# Learned estimates of DFT results for known or invented materials (not first-principles results)

formula  method  remark  elastic modulus (E) [GPa]
amorphous Al61Zn39 oxide  ML-r²SCAN+rVV10  a learned potential made the glass  122
glassy B0.2C0.486N0.314:H (30 at.% H, density 2.327 g/cm³)  ML-r²SCAN+rVV10  a learned potential made the glass  238
amorphous Cu58Si25Zr9Sr8 oxide  ML-r²SCAN+rVV10  a learned potential made the glass  75
glassy Si29.1Al7.1Zr3.1O32.2N28.5  ML-r²SCAN+rVV10  a learned potential made the glass  159
glassy Si33.2Sr8.8O23.8N34.2  ML-r²SCAN+rVV10  a learned potential made the glass  127
amorphous Ag52Zn48 oxide  ML-r²SCAN+rVV10  a learned potential made the glass  68
amorphous B81Au19 oxide  ML-r²SCAN+rVV10  a learned potential made the glass  37.9
glassy germanium-arsenic-selenium-sulfur (26 at.% Ge, 6 at.% As, 54 at.% Se and 14 at.% S)  ML-r²SCAN+rVV10  a learned potential made the glass  14.4
melt-quenched amorphous cobalt-tin-boron (57 at.% Co, 12 at.% Sn and 31 at.% B)  ML-r2SCAN  a learned potential made the glass; the modulus is about 15% above a fully relaxed glass's  156
amorphous Ti74Bi21W5 oxide  ML-r²SCAN+rVV10  a learned potential made the glass  98
amorphous C56H28Si16 at 2.353 g/cm³  ML-r²SCAN+rVV10  a learned potential made the glass  191
amorphous Al21Se53S26  ML-r²SCAN+rVV10  a learned potential made the glass  18.9
amorphous Si89Hf11 oxynitride with 50% N  ML-r²SCAN+rVV10  a learned potential made the glass  157
glassy Si0.867C0.078N0.056:H (10 at.% H, density 2.048 g/cm³)  ML-r²SCAN+rVV10  a learned potential made the glass  93
amorphous As11Si8Se81  ML-r²SCAN+rVV10  a learned potential made the glass  12.2
glassy Lu/Zr-doped SnO2 (9 cation % Lu and 4 cation % Zr)  ML-r²SCAN+rVV10  a learned potential made the glass  128
amorphous Pb62Si23Na15 oxide  ML-r²SCAN+rVV10  a learned potential made the glass  35.7
glassy germanium-tellurium-sulfur (60 at.% Ge, 12 at.% Te and 28 at.% S)  ML-r²SCAN+rVV10  a learned potential made the glass  44.2
glassy germanium-arsenic-antimony-tellurium (24 at.% Ge, 14 at.% As, 13 at.% Sb and 49 at.% Te)  ML-r²SCAN+rVV10  a learned potential made the glass  23.9
glassy germanium-arsenic-tellurium-selenium (31 at.% Ge, 6 at.% As, 13 at.% Te and 50 at.% Se)  ML-r²SCAN+rVV10  a learned potential made the glass  18.7
glassy Nb-Zr-O (cation ratio Nb:Zr = 73:27)  ML-r²SCAN+rVV10  a learned potential made the glass  82
melt-quenched amorphous iron-molybdenum-boron (79 at.% Fe, 8 at.% Mo and 13 at.% B)  ML-r2SCAN  a learned potential made the glass; the modulus is about 15% above a fully relaxed glass's  159
glassy Ba33.2W9.4O50N7.5  ML-r²SCAN+rVV10  a learned potential made the glass  36.7
glassy Al-Ti-Zr-O (cation ratio Al:Ti:Zr = 71:25:4)  ML-r²SCAN+rVV10  a learned potential made the glass  152